Estimates, from a fitted model

Table. ML-estimated band gap [electronvolts].
RbAlGeS$_{4}$: 3.54
Ce$_{3}$AsSe$_{5}$Br$_{2}$: 1.74
PbP$_{0.64}$S$_{0.36}$: 0.55
IAuCl$_{4}$: 1.97
Zn$_{5.56}$AlSn$_{0.44}$O$_{8}$: 3.26
thulium trihydride: 2.47
Na$_{2}$MoSe$_{3}$O: 1.89
Al$_{0.9}$In$_{0.1}$Sb$_{0.866}$As$_{0.134}$: 1.49
MgLa$_{0.2}$Ho$_{1.8}$Se$_{4}$: 2.37
MgSe$_{0.3}$S$_{0.7}$: 4.78
Ta$_{0.9}$P$_{0.1}$Cu$_{3}$Se$_{4}$: 2.34
Tl2Sn(GeSe3)2: 1.42
Ba6Al4Ga14O33 (P-1): 4.57
Sr$_{0.6}$Ba$_{0.4}$CdSnS$_{4}$: 2.52
V$_{0.15}$Ti$_{2.85}$H$_{2}$O$_{7}$: 2.93
La₂TaCoO₆: 2.18
O$_{20}$Rb$_{12}$S$_{3}$Sb$_{2}$: 4.42
Bi1.95Cr0.05Te3: 0.16
La$_{10}$Se$_{8.4}$S$_{5.6}$O: 2.35
LiCu3As4HgTe6: 0.73
Pb0.91Sr0.09Se: 0.39
BaZr$_{0.85}$Ti$_{0.15}$O$_{3}$: 3.89
EuV$_{2}$SeO$_{8}$: 2.13
NaInSnSe4: 2.01
Ca1.99Ba0.01Sb2O7: 4.56
copper strontium tin selenide: 1.59
YBiSe3: 0.61
Na4SrP2Se8: 2.53
Br$_{0.99}$Cl$_{0.01}$: 2.07
BiSbSe$_{2}$S (R3m, No. 160): 0.48
Ba3YRu2O8.64Se0.36: 0.81
CsPBaO$_{4}$: 6.89